- Au$_{3}$PtRuCoFe$_{3}$C (P4/nmm, no. 129): ML-r²SCAN binding energy per atom relative to free atoms (SOC included) 4.76 eV per atom
- Sc3Ir2Ga (P4/mmm): ML-r²SCAN average imaginary part of the interband relative permittivity (800–2500 nm) 39.3